Estimated by a model fitted to DFT

When the Cu3Ge(001) [Pmmn]/YSi2(10-11) [P6/mmm] interface is calculated with ML-r²SCAN+rVV10, the interface separation energy is 2.06 J m-2.

We ran ML-r²SCAN+rVV10 on the YIr2(110) [Fd-3m]/Ag(111) [Fm-3m] interface and found that its interface separation energy is 2.61 J m-2.

We ran ML-r²SCAN+rVV10 on the InTe(100) [Fm-3m]/LaCuOS(001) [P4/nmm] interface (remark: this method failed a lab check: work of separation) and found that its interface separation energy is 0.95 J m-2.

We ran ML-r²SCAN+rVV10 on I4/mcm Mo5Si3(100) on Pm-3m LaPb3(100) and found that its interface separation energy is 2.51 J m-2.

When P63/mcm Nb5N6(0001) on R-3m Sr3P2O8(0001) is calculated with ML-r²SCAN+rVV10 (remark: this method failed a lab check: work of separation), the interface separation energy is 2.35 J m-2.

When the TaN(10-10) [P-6m2]/InSe(0001) [P6_3/mmc] interface is calculated with ML-r²SCAN+rVV10 (remark: this method failed a lab check: work of separation), the interface separation energy is 0.3 J m-2.

We ran ML-r²SCAN+rVV10 on Pnma SnSe(100) on I4/mcm KN3(100) and found that its interface separation energy is 0.25 J m-2.

When Cmce LaOS(110) on P63/mmc LiO(10-10) is calculated with ML-r²SCAN+rVV10, the interface separation energy is 1 J m-2.